Calculated results with some random noise added

approximate HSE06 predicts that the N-on-O substitution in the first coordination shell of the P-on-Si substitution in α-quartz SiO2 has a charge-conserving binding energy for N_O(0) + P_Si(+1) → N_O–P_Si(+1) of -0.1 eV.
approximate r2SCAN gives the +4 state of Zr_int in BeO (wurtzite) (remark: In r2SCAN a form with the displaced host atom further from the guest, or the host further rearranged, lies up to 0.1 eV below the lowest compact form) a migration barrier (in all three dimensions) of 2.41 eV.
approximate HSE06 predicts that the Al_C-S_C pair in diamond has a thermodynamic charge transition level (+1/0) from the valence band of 3.65 eV.
approximate r2SCAN predicts that migration of interstitial tungsten in ZnTe (space group F-43m) (zinc-blende, charge 0, unpaired electrons: 4) (remark: The search reached its limit of time before it had tried every likely hop, so a lower path is likelier than usual) has a migration barrier (in all three dimensions) of 1.14 eV.
approximate HSE06 predicts that one Ga atom in place of a host Zr atom immediately neighbouring Sr on the Zr sublattice in monoclinic ZrO2 (remark: the host may rearrange around Ga_Zr–Sr_Zr(-1)) has a -1/-3 thermodynamic level below the CBM of 3.58 eV.
approximate HSE06 gives the nearest-neighbour pair of C on the Al sublattice and a vacancy left by a missing O atom in sapphire (Al2O3) (remark: C_Al–v_O can rearrange into a lower defect) a reaction energy gain for C_Al(+1) + v_O(0) → C_Al–v_O(+1) of 1.79 eV.
approximate r2SCAN predicts that the As_N-V_N pair carrying total charge +1 in bulk hexagonal BN has a rate-limiting migration barrier (within the (0 0 1) plane) of 4.93 eV.
approximate HSE06 predicts that the H interstitial and one H atom in an interstitial position side by side in SiGe, ordered as zinc blende (the real alloy is random) has a binding energy of the complex formed via H_i(-1) + H_i(+1) → H_i–H_i(0) of 1.43 eV.
approximate HSE06 gives the Mg_Hf-Nb_Hf pair in monoclinic HfO2 a thermodynamic charge transition level (-2/-3) from the valence band of 4.81 eV.
approximate r2SCAN predicts that Hf_La–V_La pair [-2] in La2O3 (space group P-3m1) (hexagonal) has an activation energy for migration (within the (0 0 1) plane) of 1.81 eV.
approximate HSE06 predicts that the Si_As-Te_As pair in zinc-blende GaAs has a binding energy for E_F pinned at the valence band's top of 0.28 eV.
approximate HSE06 predicts that substitutional scandium on the cerium sublattice in ceria (CeO2) (space group Fm-3m) (remark: the host may rearrange around Sc_Ce(+1); the host may rearrange around Sc_Ce(+2)) has a +2/+1 ionization level above the VBM of 1.48 eV.